Estimated by a model fitted to DFT

With estimated HSE06, we obtain for interstitial F next to interstitial Fe in monoclinic HfO2 [P21/c] an E_b (> 0 is attractive) for neutral pair from neutral constituents of 2.9 eV.

Calculations on a Re–H defect pair (Re_{Al}–H_{i}) in theta-alumina with ML-HSE06 yield an E_b (> 0 is attractive) for neutral pair from neutral constituents of 2.55 eV.